# Machine-learning estimates

ML-DFT (r2SCAN) run on a-Bi₂₅In₁₃Te₆₂ (at.%) (remark: a learned potential made the glass) finished: static relative permittivity = 32.7
ML-r2SCAN+rVV10 with HSE06 band edges run on Ag(111) on 4H SiC(0001)A (remark: this method failed a lab check) finished: φBn = 1.81 eV
an ML model of a learned potential run on amorphous Si60Ta40 oxide finished: dens. = 4.07 g/cm³
ML-r2SCAN+rVV10 run on Ge2Co3 (Cmce) finished: ΔHf = 0.01 eV per atom
ML-DFT (r2SCAN) run on Ti₃Pt–a-SiO₂ interface (remark: a learned potential made the glass) finished: work of separation with slabs frozen at the interface geometry = 2.79 J m⁻²
ML-r2SCAN+U run on MoWCrO₆ (#163) finished: average electron effective mass = 1.89 m0
an ML model of a learned potential run on amorphous Sc50Ta50 oxynitride with 20% N finished: dens. = 6.02 g/cm³
ML-DFT (r2SCAN) run on bcc Tc, dilute Au dopant finished: ΔH_sol (elemental solute reference) = 0.64 eV
ML-DFT (r2SCAN) run on CdMg₂Se₃ (#36) finished: shear modulus G = 16.4 GPa
ML-DFT (r2SCAN) run on Zn₂TiSrTe₃O₁₁ (#2) finished: average electron effective mass = 3.4 m0
ML-hybrid DFT (HSE06) run on Hf₂CaO₅ (#63) finished: electronic dielectric constant = 3.37
ML-DFT (r2SCAN) run on ZrRu₂Si (#225) finished: hole effective mass mh* = 0.186 m0
ML-r2SCAN with HSE06 band edges run on RuAl₁₅Mg₈O₃₂ (#166), Ru-on-Mg antisite (Ru_Mg), growth conditions most conducive to defect formation (remark: further charges may be stable) finished: defect formation energy E^f for a mid-gap Fermi level = 1.56 eV
ML-DFT (r2SCAN) run on Ga16BiAs8P7 (I-4), (100) surface finished: E_surf = 0.79 J m⁻²
ML-DFT (r2SCAN) run on Sn₂KBr₅ (#63) finished: electronic part of the relative permittivity at the r²SCAN level = 4.64
ML-DFT (r2SCAN) run on La2Cu2O5 (P-1), (102) surface finished: ionisation energy = 4.45 eV
ML-r2SCAN+rVV10 run on 1L BiOBr contacted by Fe(100) finished: unrelaxed interfacial cleavage energy = 0.62 J m⁻²
ML-DFT (r2SCAN) run on crystalline Ca₃CrN₄–a-ZrO₂ interface (remark: a learned potential made the glass) finished: work of separation with slabs frozen at the interface geometry = 2.77 J m⁻²
ML-DFT (r2SCAN) run on Zn₃PdHf₄ (#123) finished: shear modulus G = 45.3 GPa
ML-DFT (r2SCAN) run on NiSr₄O₅ (#63) finished: bulk modulus B0 = 98 GPa
ML-r2SCAN+rVV10 run on AlCuMg₂ (#225) finished: estimated band gap = 0.00 eV
ML-hybrid DFT (HSE06) run on a-As₄₄Sb₇Se₄₃S₆ (at.%) (remark: a learned potential made the glass) finished: estimated band gap excluding tail states = 2.05 eV
ML-r2SCAN+rVV10 run on BiSBr (#164), (022̄7) slab finished: ionisation energy = 6.43 eV
ML-r2SCAN+rVV10 run on P-3m1 La2O3(01-11) on Fd-3m Si(110), fit 3 (remark: this method failed a lab check) finished: work of separation = 1.47 J m⁻²